Estimated by a model fitted to DFT

SiGe (No. 216), migration of the Co interstitial, ordered zinc-blende, +1 charge state; ML-predicted DFT (r2SCAN); migration barrier: 0.56 eV